Machine-learning estimates (not simulated directly):

Calculations on the In0.1875Ga0.8125N–Al0.75Ga0.25N heterointerface, coherently strained to (0001)-oriented Al0.0625Ga0.9375N with ML-HSE06 + spin-orbit coupling (remark: this method failed a lab check) yield a valence-band offset (In0.1875Ga0.8125N minus Al0.75Ga0.25N) of 0.69 eV.

With ML-HSE06 + spin-orbit coupling, we obtain for the Zn0.625Cd0.375S0.125Se0.875–ZnS heterointerface, coherently strained to (001)-oriented GaAs (remark: this method failed a lab check) a valence-band offset (Zn0.625Cd0.375S0.125Se0.875 minus ZnS) of 0.47 eV.

Calculations on Hg0.1875Zn0.8125Se/ZnSe0.4375Te0.5625 on GaAs(110) with ML-HSE06 + spin-orbit coupling (remark: this method failed a lab check) yield a valence-band offset (Hg0.1875Zn0.8125Se minus ZnSe0.4375Te0.5625) of -0.59 eV.

With ML-HSE06 + spin-orbit coupling, we obtain for the In0.125Al0.75Ga0.125N–In0.1875Al0.8125N heterointerface, coherently strained to (0001)-oriented GaN (remark: this method failed a lab check) a valence-band offset (In0.125Al0.75Ga0.125N minus In0.1875Al0.8125N) of -0.09 eV.